# Machine-learning estimates

We ran ML-DFT (r2SCAN) on Y₇₃Zr₁₅Cu₇P₅ glass (remark: a learned potential made the glass) and found that its ΔEf is -0.04 eV/atom. We ran ML-r2SCAN+rVV10 on Al₀.₇₃Hf₀.₂₇O₁.₃₁₄N₀.₂₁₄ glass (remark: a learned potential made the glass) and found that its ΔEf is -3.07 eV/atom. When Ti₄₈Nb₂₇N₂₅ glass is calculated with ML-DFT (r2SCAN) (remark: a learned potential made the glass), the ΔEf is -0.71 eV/atom. When (Bi₂O₃)₀.₅₈₇(TiO₂)₀.₄₁₃ glass is calculated with ML-r2SCAN+rVV10 (remark: a learned potential made the glass), the ΔEf is -1.91 eV/atom. We ran ML-DFT (r2SCAN) on Mo₇₁Cu₁₈B₁₁ glass (remark: a learned potential made the glass) and found that its ΔEf is 0.24 eV/atom. When (SiO₂)₀.₄₅(SnO₂)₀.₃₄₆(ZnO)₀.₁₅₇(In₂O₃)₀.₀₄₇ glass is calculated with ML-r2SCAN+rVV10 (remark: a learned potential made the glass), the ΔEf is -2.24 eV/atom. We ran ML-r2SCAN+rVV10 on amorphous Nb93Zr7 oxide (remark: a learned potential made the glass) and found that its ΔEf is -2.89 eV/atom. When (ZnO)₀.₅₈(HfO₂)₀.₂₂(MgO)₀.₂ glass is calculated with ML-r2SCAN+rVV10 (remark: a learned potential made the glass), the ΔEf is -2.41 eV/atom.